| Compound | Symmetry | Functional | Result |
|---|---|---|---|
| orthorhombic AuK2RbO2 | Pnma | ML-HSE06 | birefringence 0.082 |
| cubic Cu2SnS4 | Fd-3m | ML-r2SCAN | mean sound speed 2.49 km/s |
| rhombohedral La4Pt2RhBa | R-3m | ML-r2SCAN | lowest plasmon 10.1 eV |
| Li4Mn2ZnCoO8 | I-42m | ML-r2SCAN | largest spin moment within a sphere 2.82 μB |
| monoclinic PtPd4Ti2 | C2/m | ML-r2SCAN | daylight through a 10 nm film 13.9 % |
| S6H12O14Se2Zn | P-1 | ML-r2SCAN+rVV10 shifted to the HSE06 gap | Abbe number 33.2 |
| tetragonal CdK2F5 | I4122 | ML-HSE06 | estimated least direct gap 1.40 eV |
| Sr2GaMoO6 | I4/m | ML-r2SCAN+U | minimum lattice thermal conductivity 1.47 W/(m K) |